Machine-learning estimates, not calculations

orthorhombic MgGeN₂(100)/tetragonal Sr₄P₂O(110) interface / surrogate r2SCAN+rVV10 / work of interfacial separation 0.9 J/m^2
fcc Au(100)/B2 TbMg(100) interface / surrogate r2SCAN+rVV10 / work of interfacial separation 3.4 J/m^2